MgV2Cl6 (magnesium vanadium chloride) (C2/m) by ML-r2SCAN+U -> d ln μ/d ln V of the magnetic moment μ 0.06
Ti-Co-Ir-Ga compound TiCoIrGa (F-43m) by ML-r²SCAN -> d ln μ/d ln V of the magnetic moment μ 1.22
CrRu2O2Se3 (Ama2) by ML-r²SCAN -> d ln μ/d ln V of the magnetic moment μ 0.81
Pr-Co-Zn compound Pr4Co3Zn (Pmm2) by ML-r²SCAN (remark: 4f moments left out) -> d ln μ/d ln V of the magnetic moment μ 1.21
V-Cr-Mg compound VCrMg (R-3) by ML-r²SCAN -> d ln μ/d ln V of the magnetic moment μ 1.43
manganese hydrazinium sulfate (P-1) by ML-r2SCAN+U+rVV10 -> d ln μ/d ln V of the magnetic moment μ 0.01
Ba2Cr13Fe2TeRu16 (P-4m2) by ML-r²SCAN -> d ln μ/d ln V of the magnetic moment μ 0.95
CrSc2InC (chromium scandium indium carbide) (P4/mmm) by ML-r²SCAN -> d ln μ/d ln V of the magnetic moment μ 1.02
ZnOsF6 (R-3) by ML-r2SCAN+U -> d ln μ/d ln V of the magnetic moment μ 0.04
C15 Laves phase CeRh2 by ML-r²SCAN -> d ln μ/d ln V of the magnetic moment μ 3.24
CuCr4GeSe8 (F-43m) by ML-r²SCAN -> d ln μ/d ln V of the magnetic moment μ 0.53
CuCa2MnTe4 (copper calcium manganese telluride) (I-42m) by ML-r²SCAN -> d ln μ/d ln V of the magnetic moment μ 0.28
Sr2SnRuO6 (P21/c) by ML-r²SCAN -> d ln μ/d ln V of the magnetic moment μ 0.14
CdCuMgF6 (cadmium copper magnesium fluoride) (P-31c) by ML-r²SCAN -> d ln μ/d ln V of the magnetic moment μ 0.03
Y-Mn-Ir compound Y2MnIr3 (Pmm2) by ML-r²SCAN -> d ln μ/d ln V of the magnetic moment μ 0.70
europium borate (Cmcm) by ML-r2SCAN+U -> d ln μ/d ln V of the magnetic moment μ 0.14